compound & space group & system & theory & result \\
\hline
ordered Zr0.75Ti0.25MnO3 & Pm & - & ML-r²SCANh & static dielectric constant ε0 29.3 \\
Y2NiGe2 & C2/m & - & ML-r2SCAN meta-GGA & predicted energy gap 0.00 eV \\
La4ScMn3Sb10 & P-3m1 & - & ML-r2SCAN meta-GGA & plasma frequency 3.22 eV \\
Na3Ga3Te2O12 & P2 & - & ML-r2SCAN meta-GGA & predicted energy gap 2.88 eV \\
Be7Al3 & C2/m & (510) surface & ML-r2SCAN meta-GGA & HCOO adsorption energy using the regularized-restored SCAN (r²SCAN) functional -2.80 eV \\
Ti3CrH32C24N8O8 & P-1 & - & ML-r²SCAN+rVV10 & CBM effective mass 17.8 m_e \\
IrMnInO6 & P-31c & - & ML-r²SCAN+U & hole effective mass mp* 3.16 m_e \\
In2Rh5Pt4 & Fmmm & - & ML-r2SCAN meta-GGA & plasma frequency 3.81 eV \\